# Output of a DFT surrogate for materials that may not exist (not simulated directly)

amorphous Ga26P24Bi45Se5; ML-r²SCAN+rVV10 (remark: a learned potential made the glass); density: 6.46 g cm⁻³
non-crystalline Ti47Zr39Nb14; ML-DFT (r2SCAN) (remark: a learned potential made the glass); density: 5.97 g cm⁻³
Hf60N33H7 glass; ML-DFT (r2SCAN) (remark: a learned potential made the glass); density: 12.55 g cm⁻³
62ZnO–28BaO–10GeO2 glass (mol%); ML-r²SCAN+rVV10 (remark: a learned potential made the glass); density: 5.44 g cm⁻³
W8Se61Te31 glass; ML-r²SCAN+rVV10 (remark: a learned potential made the glass); density: 5.05 g cm⁻³
78SiO2–14B2O3–7.9Al2O3 glass (mol%); ML-r²SCAN+rVV10 (remark: a learned potential made the glass); density: 2.17 g cm⁻³
Si10Te80Sb10 glass; ML-r²SCAN+rVV10 (remark: a learned potential made the glass); density: 5.41 g cm⁻³
non-crystalline Ni38W58Ir4; ML-DFT (r2SCAN) (remark: a learned potential made the glass); density: 16.12 g cm⁻³
amorphous Ba64Hf36 oxide; ML-r²SCAN+rVV10 (remark: a learned potential made the glass); density: 6.50 g cm⁻³
amorphous Hf77Zr15Al8 oxide; ML-r²SCAN+rVV10 (remark: a learned potential made the glass); density: 8.54 g cm⁻³
Si79Ti21 glass; ML-DFT (r2SCAN) (remark: a learned potential made the glass); density: 3.91 g cm⁻³
amorphous Ge80Si10Ga10 oxide; ML-r²SCAN+rVV10 (remark: a learned potential made the glass); density: 3.56 g cm⁻³